## C₆H₈AuO₄ (C2/c, no. 15), point defect v_{H}⁰, hydrogen-rich environment
ML-r²SCAN+rVV10 results
formation enthalpy: 1.8 eV

## NaFeNb₂O₆ (P4₂/nmc, no. 137), point defect v_{O}⁰, oxygen-rich environment
ML-r2SCAN results
formation enthalpy: 5.6 eV

## SrSc₄Nb₆C₃O₉ (P4mm, no. 99), point defect v_{O}⁰, oxygen-rich environment
ML-r²SCAN+U results
formation enthalpy: 5.9 eV

## KAgMoWO₇ (P1̄, no. 2), point defect v_{K}⁰, potassium-rich environment
ML-r2SCAN results
formation enthalpy: 4.4 eV

## Zn8Ti7SnN16 (P1), neutral Zn vacancy, Zn-rich
ML-r2SCAN results
formation enthalpy: 4.4 eV

## Pd₂AgAl (I4/mmm, no. 139), point defect v_{Al}⁰, aluminum-rich environment
ML-PBEsol results
formation enthalpy: 2.6 eV

## K3AuS2 (R-3c), neutral S vacancy, S-rich
ML-r²SCAN+rVV10 results
formation enthalpy: 3.4 eV

## Ra₃Ge₂Ru₂Te (Ima2, no. 46), point defect v_{Te}⁰, tellurium-rich environment
ML-r²SCAN+rVV10 results
formation enthalpy: 4.2 eV

## LaBiAl₂O₆ (R3, no. 146), point defect v_{O}⁰, oxygen-rich environment
ML-r2SCAN results
formation enthalpy: 5.5 eV

## A-site-ordered perovskite YMn₃Al₄O₁₂, point defect v_{Al}⁰, aluminum-rich environment
ML-r²SCAN+U results
formation enthalpy: 12.8 eV

## LaCu₂O₄ (I4₁/a, no. 88), point defect v_{La}⁰, lanthanum-rich environment
ML-r2SCAN results
formation enthalpy: 12.0 eV

## DyCoSi₂ (Pnma, no. 62), point defect v_{Dy}⁰, dysprosium-rich environment
ML-r2SCAN results
formation enthalpy: 4.2 eV

## Sc5C4 (R-3m), neutral C vacancy, C-rich
ML-r2SCAN results
formation enthalpy: -0.1 eV

## PtO₂ (P4₂/mnm, no. 136), point defect v_{O}⁰, oxygen-rich environment
ML-r2SCAN results
formation enthalpy: 2.7 eV

## CuZnScS3 (R3m), neutral Cu vacancy, Cu-rich
ML-r2SCAN results
formation enthalpy: 0.5 eV

## ScZr₆N (C2/c, no. 15), point defect v_{Sc}⁰, scandium-rich environment
ML-r2SCAN results
formation enthalpy: 2.8 eV